1. CaSnS3 (Pnma, no. 62), Ca vacancy defect (Vac(Ca)), at the allowed chemical potentials that minimize its formation energy: ML-r2SCAN with HSE06 band edges (remark: further charges may be stable) formation energy (E_F = E_g/2) 1.51 eV
2. RaBSeS (Cc, no. 9), B vacancy defect (Vac(B)), at the allowed chemical potentials that minimize its formation energy: ML-r2SCAN with HSE06 band edges (remark: further charges may be stable) formation energy (E_F = E_g/2) 1.05 eV
3. Cu2CdSnS4 (I-42m, no. 121), Mg-for-Cu substitution (Mg(Cu)), at the allowed chemical potentials that minimize its formation energy: ML-r2SCAN with HSE06 band edges (remark: further charges may be stable) formation energy (E_F = E_g/2) 0.34 eV
4. K2Mg3ZrZn10Se16 (P-4m2, no. 115), Nd-for-Mg substitution (Nd(Mg)), at the allowed chemical potentials that minimize its formation energy: ML-r2SCAN+rVV10 with HSE06 band edges (remark: further charges may be stable) formation energy (E_F = E_g/2) 0.95 eV
5. Ca3Al2As4 (C2/c, no. 15), As vacancy defect (Vac(As)), at the allowed chemical potentials that minimize its formation energy: ML-r2SCAN with HSE06 band edges (remark: further charges may be stable) formation energy (E_F = E_g/2) 1.83 eV
6. P2Te2S (C2/m, no. 12), Cl-for-S substitution (Cl(S)), at the allowed chemical potentials that minimize its formation energy: ML-r2SCAN+rVV10 with HSE06 band edges (remark: further charges may be stable) formation energy (E_F = E_g/2) 0.55 eV
7. KNa2Sb (Fm-3m, no. 225), H interstitial defect (H(i)): an ML model of the study of a defect (r2SCAN+rVV10, against HSE06's band edges) (remark: further charges may be stable) ΔE_f of the defect at midgap under optimal growth conditions for its formation 1.56 eV
8. Bi7Ta3O18 (P1, no. 1), Ru interstitial defect (Ru(i)): an ML model of the study of a defect (r2SCAN, against HSE06's band edges) (remark: further charges may be stable) ΔE_f of the defect at midgap under optimal growth conditions for its formation 1.88 eV
9. KTlSc2S4 (P21/c, no. 14), S vacancy defect (Vac(S)), at the allowed chemical potentials that minimize its formation energy: ML-r2SCAN with HSE06 band edges (remark: further charges may be stable) formation energy (E_F = E_g/2) 1.87 eV
10. ZnMoO4 (P2/c), N on O's site, in the growth that favours it most: ML-r2SCAN with HSE06 band edges (remark: further charges may be stable) formation energy (E_F = E_g/2) 3.00 eV
11. MgGeP2 (I-42d, no. 122), Ni-for-Mg substitution (Ni(Mg)): an ML model of the study of a defect (r2SCAN, against HSE06's band edges, with one trapped carrier's self-interaction removed) (remark: further charges may be stable) ΔE_f of the defect at midgap under optimal growth conditions for its formation 1.42 eV
12. PdPt4S5 (Cccm), Pt on Pd's site, in the growth that favours it most: ML-r2SCAN with HSE06 band edges (remark: further charges may be stable) formation energy (E_F = E_g/2) 0.18 eV
13. AgPdO2 (Pmna, no. 53), O vacancy defect (Vac(O)), at the allowed chemical potentials that minimize its formation energy: ML-r2SCAN with HSE06 band edges (remark: further charges may be stable) formation energy (E_F = E_g/2) 1.14 eV
14. GaAlP2 (R3m), Ir on Ga's site, in the growth that favours it most: ML-r2SCAN with HSE06 band edges (remark: further charges may be stable) formation energy (E_F = E_g/2) 2.74 eV
15. ZnAlAsTe (R3m, no. 160), C-for-As substitution (C(As)), at the allowed chemical potentials that minimize its formation energy: ML-r2SCAN with HSE06 band edges (remark: further charges may be stable) formation energy (E_F = E_g/2) 1.29 eV
16. Mg8Cd8TeS15 (P-4m2, no. 115), Mg vacancy defect (Vac(Mg)), at the allowed chemical potentials that minimize its formation energy: ML-r2SCAN+rVV10 with HSE06 band edges (remark: further charges may be stable) formation energy (E_F = E_g/2) 1.68 eV